Surrogate-model predictions

Task: estimate the estimated r²SCAN+rVV10 result for Fm-3m Al(110) on Fm-3m Co2FeSi(111).
Answer: work per unit area to separate the interface into two free surfaces 4.19 J/m^2